A fitted model's guesses for possibly hypothetical materials (not simulated directly):

formula & functional & remark & work of separation W_sep [J m-2] \\
\hline
hexagonal NdGa2 (10-11) on h-YInO3 (10-10) & ML-r2SCAN+rVV10 & this method failed a lab check & 1.76 \\